Formula	Symmetry	Method	ΔH<sub>f</sub> [eV per atom]
Y<sub>4</sub>BaP<sub>5</sub>	I4/m	ML-r2SCAN	-1.6
ZrSc<sub>3</sub>C<sub>2</sub>	R-3m	ML-r2SCAN	-0.6
Ga<sub>3</sub>Al<sub>5</sub>Sc<sub>2</sub>B<sub>5</sub>N<sub>15</sub>	C2/m	ML-r2SCAN	-1.3
Sr2YNbO6	Pn-3	ML-HSE06	-3.2
Ba3SbN	Cmmm	ML-r2SCAN+rVV10	-1.0
AlGaY<sub>4</sub>	P4/mcc	ML-r2SCAN	-0.4
Rh<sub>2</sub>AgAl<sub>4</sub>Sc<sub>2</sub>	Cmcm	ML-r2SCAN	-0.7
PtNi<sub>6</sub>	C2/m	ML-r2SCAN	0.0